At the ML-r²SCAN with HSE06's shift level, glassy Hf–Si–Ta–O (19.8 at.% Hf, 11.6 at.% Si, 1.7 at.% Ta and 66.9 at.% O) (remark: a learned potential made the glass; this method failed a lab check) shows an estimated Tauc gap of 5.52 eV.